Machine-learning estimates, not calculations

{"compound": "Im-3m Nb(111) on P43212 Cu2S(101)", "method": "estimated r²SCAN+rVV10", "remark": "this method failed a lab check: work of separation", "ideal work of separation [J m⁻²]": 3.4}
{"compound": "Pt (111)/TaN-terminated TaN (0001) (ε-TaN type) stack", "method": "estimated r²SCAN+rVV10", "remark": "this method has passed no lab check, and failed one on pairs that react", "ideal work of separation [J m⁻²]": 2.58}
{"compound": "P6422 TaSi2(0001) on R-3m Ba2NF(0001)", "method": "estimated r²SCAN+rVV10", "remark": "this method failed a lab check: work of separation", "ideal work of separation [J m⁻²]": 1.46}
{"compound": "Co (100) [Fm-3m] grown on Al (111) [Fm-3m]", "method": "estimated r²SCAN+rVV10", "ideal work of separation [J m⁻²]": 4.28}
{"compound": "Fm-3m Co2MnSi(110) on Fm-3m PtIn2(111)", "method": "estimated r²SCAN+rVV10", "ideal work of separation [J m⁻²]": 2.2}
{"compound": "Ti₅Se₄ (100) [I4/m] grown on Cu₁₅Si₄ (110) [I-43d]", "method": "estimated r²SCAN+rVV10", "ideal work of separation [J m⁻²]": 1.36}
{"compound": "SrSn (010) [Cmcm] grown on AcCl₃ (10-10) [P6₃/m]", "method": "estimated r²SCAN+rVV10", "remark": "this method failed a lab check: work of separation", "ideal work of separation [J m⁻²]": 0.36}
{"compound": "CdSe (110) [F-43m] grown on PtGeSe (100) [Pca2₁]", "method": "estimated r²SCAN+rVV10", "ideal work of separation [J m⁻²]": 0.83}
{"compound": "Ca (111) [Fm-3m] grown on Ti₆Ge₅ (010) [Ibam]", "method": "estimated r²SCAN+rVV10", "ideal work of separation [J m⁻²]": 1.93}
{"compound": "AgAlSe₂ (101) [I-42d] grown on InSe (0001) [P6₃/mmc]", "method": "estimated r²SCAN+rVV10", "ideal work of separation [J m⁻²]": 0.2}
{"compound": "Pmmn CuTe(001) on Fm-3m ThP(100)", "method": "estimated r²SCAN+rVV10", "ideal work of separation [J m⁻²]": 1}
{"compound": "F-43m GaSb(110) on F-43m GaN(110)", "method": "estimated r²SCAN+rVV10", "ideal work of separation [J m⁻²]": 1.31}
{"compound": "ZrSiSe (001) [P4/nmm] grown on Cs₂ZrCl₆ (100) [Fm-3m]", "method": "estimated r²SCAN+rVV10", "remark": "this method failed a lab check: work of separation", "ideal work of separation [J m⁻²]": 0.17}
{"compound": "Ni₂B (101) [I4/mcm] grown on C (100) [Fd-3m]", "method": "estimated r²SCAN+rVV10", "remark": "this method failed a lab check: work of separation", "ideal work of separation [J m⁻²]": 4.16}
{"compound": "Ti₂O (0001) [P-3m1] grown on Nb₄AlC₃ (0001) [P6₃/mmc]", "method": "estimated r²SCAN+rVV10", "ideal work of separation [J m⁻²]": 4.62}
{"compound": "Nb (110) [Im-3m] grown on Fe₃C (110) [Pnma]", "method": "estimated r²SCAN+rVV10", "ideal work of separation [J m⁻²]": 4.37}
{"compound": "Sm (0001) [P6₃/mmc] grown on Ti₂InN (0001) [P6₃/mmc]", "method": "estimated r²SCAN+rVV10", "ideal work of separation [J m⁻²]": 3.18}
{"compound": "Hf (0001)/ilmenite-type MgTiO₃ (10−14) stack", "method": "estimated r²SCAN+rVV10", "remark": "this method failed a lab check: a work of adhesion's change between two substrates", "ideal work of separation [J m⁻²]": 2.16}
{"compound": "MgAu (110) [Pm-3m] grown on Li₂Se (111) [Fm-3m]", "method": "estimated r²SCAN+rVV10", "remark": "this method failed a lab check: work of separation", "ideal work of separation [J m⁻²]": 0.53}
{"compound": "Al (001)/wolframite-type MgWO₄ (−111) stack", "method": "estimated r²SCAN+rVV10", "remark": "this method failed a lab check: a work of adhesion's change between two substrates", "ideal work of separation [J m⁻²]": 1.26}
{"compound": "Zr (0001)/wurtzite-type GaN (10−10) stack", "method": "estimated r²SCAN+rVV10", "remark": "this method failed its lab check", "ideal work of separation [J m⁻²]": 3.1}
{"compound": "Cmcm ZrGe2(021) on Fm-3m Co2FeSi(110)", "method": "estimated r²SCAN+rVV10", "ideal work of separation [J m⁻²]": 2.9}
{"compound": "Ta (110)/calcium hexaboride-type LaB₆ (111) stack", "method": "estimated r²SCAN+rVV10", "remark": "this method has passed no lab check, and failed one on pairs that react", "ideal work of separation [J m⁻²]": 3.81}
{"compound": "Ti₄O₅ (100) [I4/m] grown on Co (10-10) [P6₃/mmc]", "method": "estimated r²SCAN+rVV10", "ideal work of separation [J m⁻²]": 3.65}